{"formula": "Rh(111) on N-ended Ta2N(0001) (ε-Fe2N structure)", "xc": "ML-r²SCAN+rVV10", "remark": "this method failed a lab check", "interfacial cleavage energy [J m⁻²]": 2.75}
{"formula": "Fe(110) in contact with SrO(110) (rock salt type)", "xc": "ML-r²SCAN+rVV10", "remark": "this method failed a lab check", "interfacial cleavage energy [J m⁻²]": 1.71}
{"formula": "CuAu(101) in contact with TiO2-terminated BaTiO3(001) (cubic perovskite type)", "xc": "ML-r²SCAN+rVV10", "remark": "this method failed a lab check", "interfacial cleavage energy [J m⁻²]": 1.11}
{"formula": "Ce(001) in contact with BaO(001) (rock salt type)", "xc": "ML-r²SCAN+rVV10", "remark": "this method failed a lab check", "interfacial cleavage energy [J m⁻²]": 1.02}